Crystal & Symmetry & System & Functional & Remark & Result \\
\hline
InAlSb (6.25% In)/In0.1875Al0.8125As0.125Sb0.875 heterostructure, coherently strained to (001)-oriented In0.5625Al0.4375As0.3125Sb0.6875 & - & - & ML-HSE06 with spin–orbit coupling & this method failed a lab check & electron barrier from the first layer into the second -0.03 eV \\
TaN(11-20) [P-6m2]/cubic RbAu(100) interface & - & - & ML-r2SCAN+rVV10 & this method failed a lab check & work of separation 1.84 J/m² \\
a-Si0.1C0.82H0.08 (mass density 2.895 g cm⁻³) & - & - & ML-r2SCAN+rVV10 & a learned potential made the glass & formation energy 0.55 eV/atom \\
monoclinic H9C6Br2ClO6 & P2_1/c & - & ML-HSE06 & - & predicted band gap 4.17 eV \\
monoclinic CsMnF4·2H2O & C2/c & - & ML-r2SCAN+U and HSE06 & - & static permittivity 5.71 \\
orthorhombic CoNiRbF6 & Imma & - & ML-r2SCAN+U & - & hole mass 4.0 m_e \\
amorphous Si79Fe11Ti10 oxide & - & - & ML-r2SCAN with HSE06's shift & a learned potential made the glass; this method failed a lab check & predicted Tauc gap 4.92 eV \\
monoclinic Ge2TeS & Pm & neutral V(Te) defect, Te-rich & ML-r2SCAN+rVV10 & - & defect formation energy 1.68 eV \\
orthorhombic AlSnB & Fmmm & (100) face & ML-r²SCAN & - & work function 4.30 eV \\
tetragonal Fe4TaGe4 & I4/m & - & ML-r²SCAN & - & mean linear thermal expansion at 300 K 12.7 ppm/K \\
HgZnTe (43.75% Hg)/Zn0.4375Cd0.5625Se0.1875Te0.8125 heterostructure, coherently strained to (001)-oriented Hg0.5625Cd0.4375Se & - & - & ML-HSE06 with spin–orbit coupling & this method failed a lab check & hole barrier from the first layer into the second 0.34 eV \\
monoclinic NbBi3O8 & Pc & V(Bi) migration, ion charge: 3, path: the easiest & ML-r2SCAN on a learned potential's paths & - & migration barrier 2.15 eV \\
monoclinic Al2AgLiS4 & Pc & (210) face, from the bulk band edges & ML-HSE06 & - & ionization potential 7.13 eV \\
orthorhombic GaAuLa4N & Cmcm & neutral V(N) defect, N-rich & ML-r²SCAN & - & defect formation energy 3.42 eV \\
trigonal CsVS2O8 & P-3 & (0001) face, from the bulk band edges & ML-HSE06 & - & ionization potential 5.20 eV \\
orthorhombic SnScCuS4 & Imma & Co(Sc) defect & ML-r2SCAN+rVV10 with HSE06 band edges & further charges may be stable & transition level above valence band (0/-1) 0.63 eV \\
tetragonal ScCsO2 & P4/nmm & (001) face & ML-r²SCAN & - & ionization potential 3.03 eV \\
H-terminated diamond(110)/CaGe interface & - & - & ML-r²SCAN & - & interface energy -0.28 J/m² \\
monoclinic Al2Cd5Si3O14 & C2/c & (11-2) face, from the bulk band edges & ML-HSE06 & - & ionization potential 7.93 eV \\
monoclinic Re2Mo3W3Zr4 & C2/m & (10-1) face & ML-r²SCAN & - & surface energy 3.11 J/m² \\
orthorhombic IrGe(101)/tetragonal Si3Ge(110) [diamond structure (100)] interface, lattice match 2 & - & - & ML-r2SCAN+rVV10 & this method failed a lab check & work of separation 2.90 J/m² \\
cubic diamond (carbon) & - & N(C) defect & ML-r²SCAN & further charges may be stable & transition level above valence band (+1/0) 3.23 eV \\
marcasite-type CuSe2(001)/cubic BAs(100) & - & - & ML-r2SCAN+rVV10 with HSE06 band edges & this method failed a lab check & electron barrier 1.43 eV \\
a-As42Te34Sn17Se7 & - & - & ML-r2SCAN+D3 & a learned potential made the glass & formation energy 0.02 eV/atom \\
orthorhombic Ga4LiP3TeS & Imm2 & temperature: 300 & ML-r2SCAN+rVV10 & - & mean lattice thermal conductivity with one isotope of each element at 300 K by the Boltzmann equation in r2SCAN 19.7 W/(m K) \\
cubic CoPa2Ge & F-43m & - & ML-PBEsol & - & resistivity at 300 K 75 μΩ cm \\
BaPb3Ti4O12 & P4/mmm & O migration by the vacancy mechanism, charge: -2, path: the easiest & ML-HSE06 on a learned potential's paths & - & migration barrier 0.59 eV \\
monoclinic HfV2O7 (hafnium vanadate) & C2/c & - & ML-GW (G0W0 from r2SCAN) & - & predicted band gap 4.68 eV \\
orthorhombic Dy2O3 (dysprosium(III) oxide) & Pnma & interchange of one Dy atom and one O atom, charge: 0 & ML-r²SCAN & - & energy to exchange two nearby atoms 9.79 eV \\
monoclinic C12H13BN8 & P2_1 & - & ML-r2SCAN+rVV10 & - & hole mass 11.2 m_e \\
MoFe2P12 & Pbcn & O on P's site & ML-r2SCAN with HSE06 band edges & further charges may be stable & transition level above valence band (+1/0) 0.51 eV \\
monoclinic S (elemental sulfur) & P2_1 & (001) face & ML-r²SCAN & - & surface energy 0.05 J/m² \\